Values estimated by a neural network for known or invented materials (not first-principles results)

We ran ML-r²SCAN+rVV10 on Zr(HF2)F4 in C2 and found that its energy of formation is -3.0 eV/atom. When amorphous Ni73P16Zr11 is calculated with ML-r²SCAN (remark: a learned potential made the glass), the density is 8.1 g/cm³. We ran ML-HSE06 on a learned potential's paths on Zn_{i} diffusion in orthorhombic Sr2ZnSb2 in Ibam (ion charge: 2, path: the easiest) and found that its migration barrier is 0.7 eV. When monoclinic Ba3ZrO5 in P2/c is calculated with ML-r²SCAN and r²SCAN+rVV10, the static permittivity is 26.